Estimated by a model fitted to DFT

## ceria (CeO2) (space group Fm-3m), N on O's site next to a vacancy of O
ML-predicted HSE06 results
remark: shallow levels aren't counted
ε(+7/+6) above the valence band maximum: 0.9 eV

## crystalline InGaZnO4, with Ga and Zn ordered in rows, Te_O-Zn_Ga complex
ML-HSE06 results
remark: shallow levels aren't counted
ε(+1/0) above the valence band maximum: 1.66 eV

## wurtzite AlN, nearest-neighbor pair of a chlorine interstitial and calcium on the aluminum site
surrogate HSE06 results
remark: shallow levels aren't counted
transition level above valence band (-1/-2): 3.73 eV

## beta-Si3N4, nearest-neighbor pair of a hydrogen atom at an interstitial site and barium at a silicon site
ML-HSE06 results
remark: shallow levels aren't counted
ε(-1/-3) referenced to the valence band edge: 5.02 eV

## alpha-quartz SiO2, fluorine on the oxygen site next to interstitial potassium
ML-predicted HSE06 results
remark: shallow levels aren't counted
ε(0/-2) above the valence band maximum: 7.47 eV

## cuprite Cu2O, chlorine in place of one oxygen atom next to substitutional zirconium on the copper sublattice
estimated HSE06 results
remark: shallow levels aren't counted
+2/0 charge-state transition energy above the VBM: 0.59 eV

## β-Ga2O3, nearest-neighbour configuration of one P atom in place of a host O atom and substitutional F on the O site
estimated HSE06 results
remark: shallow levels aren't counted
thermodynamic charge transition level (+6/+4) from the valence band: 1.13 eV

## bulk 2H-WSe2, Ti on W's site next to interstitial Cu
estimated HSE06 results
remark: shallow levels aren't counted
E(0/-1) − E_VBM: 0.29 eV

## germanium, Zn on Ge's site next to a vacancy of Ge
surrogate HSE06 results
remark: shallow levels aren't counted
(0/-1) level measured from the valence band maximum: 0.06 eV

## rutile TiO2, Al on Ti's site next to Ge on Ti's site
ML-estimated HSE06 results
remark: shallow levels aren't counted
transition level above valence band (+1/-1): 0.37 eV

## 4H-SiC, single H interstitial as a nearest neighbour of Y on the C sublattice
ML-HSE06 results
remark: shallow levels aren't counted
-1/-2 charge-state transition energy above the VBM: 2.94 eV

## c-elemental silicon, complex of substitutional In and the vanadium interstitial
ML-predicted hybrid DFT (HSE06) results
remark: shallow levels aren't counted
transition level above valence band (+1/0): 0.85 eV

## cubic Sc2O3 (space group Ia-3), C at an O site next to a Cl atom at an interstitial site
ML-estimated HSE06 results
remark: shallow levels aren't counted
transition level above valence band (+3/+1): 2.91 eV

## cubic diamond (C), carbon atom at an interstitial site next to a Fe_i interstitial
ML-estimated HSE06 results
remark: shallow levels aren't counted
E(+2/+1) − E_VBM: 0.21 eV

## monoclinic ZrO2, Ga on Zr's site next to interstitial O
estimated HSE06 results
remark: shallow levels aren't counted
+2/+1 charge-state transition energy above the VBM: 0.54 eV

## bulk 2H-MoS2, nearest-neighbour configuration of one Cu atom in place of a host Mo atom and the Si_Mo substitutional defect
ML-HSE06 results
remark: shallow levels aren't counted
transition level above valence band (-1/-2): 0.57 eV